{"formula": "cubic Co2MnSi(211) slab", "sg": "Fm-3m, cubic", "xc": "ML-r²SCAN", "work function [eV]": 4.23}
{"formula": "monoclinic Mg6Ta4Cr3Tc6N21(010) slab", "sg": "P2_1/c, monoclinic", "xc": "ML-r²SCAN", "work function [eV]": 3.85}
{"formula": "orthorhombic Ag2In8Ga3(101) slab", "sg": "Cmmm, orthorhombic", "xc": "ML-r²SCAN", "work function [eV]": 4.08}
{"formula": "tetragonal GdCoNi4(310) slab", "sg": "I-4, tetragonal", "xc": "ML-r²SCAN", "work function [eV]": 3.93}
{"formula": "cubic NbFe2(110) slab", "sg": "Fd-3m, cubic", "xc": "ML-r²SCAN", "work function [eV]": 4.18}
{"formula": "monoclinic Lu6C2O2N(31-2) slab", "sg": "C2/m, monoclinic", "xc": "ML-r²SCAN", "work function [eV]": 2.56}
{"formula": "tetragonal La2As(103) slab", "sg": "I4/mmm, tetragonal", "xc": "ML-r²SCAN", "work function [eV]": 2.89}
{"formula": "monoclinic CoBi(10-1) slab", "sg": "P2_1/c, monoclinic", "xc": "ML-r²SCAN", "work function [eV]": 4.07}